Machine-learning estimates, not calculations

Task: estimate the ML-predicted r2SCAN+rVV10 result for Pm-3m SrMg(100) on P42/mnm CoGa3(001).
Answer: work per unit area to separate the interface into two free surfaces 2.48 J/m²